Calculated results with some random noise added

SiGe, ordered as zinc blende (the real alloy is random), Si vacancy
functional: approximate HSE06
ε(-1/-2) measured down from the conduction band edge: -0.44 eV

monoclinic HfO2, F_O-V_Hf pair
functional: approximate HSE06
remark: the host may rearrange around F_O–v_Hf(-1)
-1/-3 level below the conduction band minimum: 3.85 eV

HfZrO4 (space group Pc), C on O's site next to interstitial H, an ordered alloy
functional: approximate HSE06
transition level below conduction band (+1/-1): 2.22 eV